Estimates, from a fitted model

We study Ir0.58Cr0.42O2 (iridium chromium oxide), whose ML-estimated elastic stiffness c_33 is 536 GPa.
We study Zn0.84Cd0.16O (zinc cadmium oxide) (P6_3mc), whose ML-estimated elastic stiffness c_33 is 200 GPa.